# Properties predicted by machine learning for materials that may not exist

interface of Al0.375Ga0.625As0.1875Sb0.8125 with InAs0.625P0.375 on GaAs(001) / ML-HSE06+SOC (remark: this method failed a lab check) / conduction band lineup (InAs0.625P0.375 measured from Al0.375Ga0.625As0.1875Sb0.8125): -0.61 eV
Ni4 Sr1 Zn2 in P42/mnm, no. 136 / ML-r2SCAN+rVV10 / estimated Eg: 0.00 eV